Properties predicted by machine learning for real and hypothetical materials (not simulated directly):

When a Ga interstitial in Al1 Ga7 N10 Sc2 (P2) (under the most favorable growth conditions for the defect) is calculated with ML-r2SCAN with HSE06 band edges (remark: further charges may be stable), the ΔHf (EF = E_VBM + Eg/2) is 3.97 eV. We ran ML-r2SCAN with HSE06 band edges on a Hf interstitial in Hf1 Nd2 S5 (Pnma) (under the most favorable growth conditions for the defect) (remark: further charges may be stable) and found that its ΔHf (EF = E_VBM + Eg/2) is 1.87 eV. When substitutional La on the Ba site in Ba1 O8 P2 Si1 (C2/m) (under the most favorable growth conditions for the defect) is calculated with ML-r2SCAN with HSE06 band edges (remark: further charges may be stable), the ΔHf (EF = E_VBM + Eg/2) is 1.13 eV. When Sr on Ag's site in AgZn2InTe4 (I-42m) (in the growth that favours it most) is calculated with ML-r2SCAN with HSE06 band edges (remark: further charges may be stable), the ΔHf (EF = E_VBM + Eg/2) is 1.73 eV. We ran ML-r2SCAN+rVV10 with HSE06 band edges on substitutional N on the Te site in Cd3 Hg1 Te4 (I4̄2m) (under the most favorable growth conditions for the defect) (remark: further charges may be stable) and found that its ΔHf (EF = E_VBM + Eg/2) is 3.71 eV. When a C interstitial in CH₇N₇O₄ (Pc) (under the most favorable growth conditions for the defect) is calculated with ML-r2SCAN with HSE06 band edges (remark: further charges may be stable), the ΔHf (EF = E_VBM + Eg/2) is 3.66 eV. When F on S's site in BaAl4S7 (Pmn21) (in the growth that favours it most) is calculated with ML-r2SCAN with HSE06 band edges (remark: further charges may be stable), the ΔHf (EF = E_VBM + Eg/2) is 0.52 eV. We ran ML-r2SCAN with HSE06 band edges on substitutional N on the O site in O6 Sc2 W1 (P4₂/mnm) (under the most favorable growth conditions for the defect) (remark: further charges may be stable) and found that its ΔHf (EF = E_VBM + Eg/2) is 2.34 eV. We ran ML-r2SCAN with HSE06 band edges on substitutional F on the O site in Ba₂SiO₄ (barium orthosilicate) (P2₁/c) (under the most favorable growth conditions for the defect) (remark: further charges may be stable) and found that its ΔHf (EF = E_VBM + Eg/2) is 0.14 eV. When Nb on Ti's site in ScTiO4 (P2/c) is calculated with an ML model of the study of a defect (r2SCAN, against HSE06's band edges, with one trapped carrier's self-interaction removed) (remark: further charges may be stable), the defect formation energy at mid-gap under the most favorable growth conditions is 0.09 eV. When a Ta interstitial in O8 Rb1 Ta1 V2 (Pnma) (under the most favorable growth conditions for the defect) is calculated with ML-r2SCAN with HSE06 band edges (remark: further charges may be stable), the ΔHf (EF = E_VBM + Eg/2) is -0.41 eV. When substitutional Mn on the In site in In₂TeO₆ (indium tellurate) (P321) (under the most favorable growth conditions for the defect) is calculated with ML-r2SCAN with HSE06 band edges (remark: further charges may be stable), the ΔHf (EF = E_VBM + Eg/2) is -0.03 eV. When a Ca-on-Al antisite defect in Al1 Ca2 Li1 S4 (I4̄2m) (under the most favorable growth conditions for the defect) is calculated with ML-r2SCAN with HSE06 band edges (remark: further charges may be stable), the ΔHf (EF = E_VBM + Eg/2) is 1.45 eV. We ran an ML model of the study of a defect (r2SCAN+rVV10, against HSE06's band edges) on a Rh interstitial in Y₂O₂Se (yttrium oxyselenide) (I4/mmm) (remark: further charges may be stable) and found that its defect formation energy at mid-gap under the most favorable growth conditions is 3.24 eV. We ran ML-r2SCAN+rVV10 with HSE06 band edges on a H interstitial in Sn₂O₃ (tin sesquioxide) (R3̄) (under the most favorable growth conditions for the defect) (remark: further charges may be stable) and found that its ΔHf (EF = E_VBM + Eg/2) is 1.55 eV. When substitutional O on the Cl site in Cl1 Hg2 P3 (C2/c) (under the most favorable growth conditions for the defect) is calculated with ML-r2SCAN with HSE06 band edges (remark: further charges may be stable), the ΔHf (EF = E_VBM + Eg/2) is 1.12 eV. We ran ML-r2SCAN with HSE06 band edges on substitutional F on the Mo site in Li1 Mo4 Nd2 O16 Rb1 (C2/c) (under the most favorable growth conditions for the defect) (remark: further charges may be stable) and found that its ΔHf (EF = E_VBM + Eg/2) is 5.25 eV. We ran ML-r2SCAN with HSE06 band edges on N on O's site in Mg2V2O7 (P21/c) (in the growth that favours it most) (remark: further charges may be stable) and found that its ΔHf (EF = E_VBM + Eg/2) is 3.79 eV. We ran ML-r2SCAN with HSE06 band edges on a vacant Se site in Ba4 In2 Se5 (R3̄m) (under the most favorable growth conditions for the defect) (remark: further charges may be stable) and found that its ΔHf (EF = E_VBM + Eg/2) is 1.88 eV. We ran ML-r2SCAN with HSE06 band edges on substitutional Zr on the Y site in O9 Ta3 Y1 (Pnma) (under the most favorable growth conditions for the defect) (remark: further charges may be stable) and found that its ΔHf (EF = E_VBM + Eg/2) is -1.04 eV. When interstitial H in Ca5SnS6 (P-3m1) is calculated with an ML model of the study of a defect (r2SCAN, against HSE06's band edges) (remark: further charges may be stable), the defect formation energy at mid-gap under the most favorable growth conditions is 1.82 eV. We ran ML-r2SCAN with HSE06 band edges on a vacant Pa site in Ca2 O6 Pa1 Tm1 (Fm3̄m) (under the most favorable growth conditions for the defect) (remark: further charges may be stable) and found that its ΔHf (EF = E_VBM + Eg/2) is 4.05 eV. We ran an ML model of the study of a defect (r2SCAN, against HSE06's band edges) on a Ni interstitial in Al1 Ga3 P4 (I4̄2m) (remark: further charges may be stable) and found that its defect formation energy at mid-gap under the most favorable growth conditions is 1.74 eV. When substitutional Mn on the Zn site in S1 Se1 Zn2 (R3m) (under the most favorable growth conditions for the defect) is calculated with ML-r2SCAN with HSE06 band edges (remark: further charges may be stable), the ΔHf (EF = E_VBM + Eg/2) is -0.03 eV.